Estimated by a model fitted to DFT

[ML-predicted r2SCAN+rVV10] Fm-3m NaCl(100) on I41/amd TiO2(112): work of separation W_sep = 0.5 J m⁻²
[ML-predicted r2SCAN+rVV10] WB(110) (α-MoB structure) with a Be(0001) overlayer (remark: this method has passed no lab check, and failed one on pairs that react): work of separation W_sep = 3.2 J m⁻²
[ML-predicted r2SCAN+rVV10] P-3m1 Sc2C(01-11) on C2/m Ni3Sn4(100): work of separation W_sep = 3 J m⁻²
[ML-predicted r2SCAN+rVV10] hexagonal Tb(0001)/cubic PdCu₃(100) interface: work of separation W_sep = 3.5 J m⁻²
[ML-predicted r2SCAN+rVV10] fcc Cu(111)/tetragonal TeO₂(110) interface (remark: this method failed a lab check: work of separation): work of separation W_sep = 0.8 J m⁻²
[ML-predicted r2SCAN+rVV10] orthorhombic Si₂N₂O(100)/tetragonal CdAs₂(110) interface: work of separation W_sep = 1.6 J m⁻²
[ML-predicted r2SCAN+rVV10] R-3c LaCuO3(10-14) on I4/mmm MoSi2(001): work of separation W_sep = 3.4 J m⁻²
[ML-predicted r2SCAN+rVV10] face-centered cubic Ac(110)/tetragonal YSi₂(103) interface: work of separation W_sep = 1.8 J m⁻²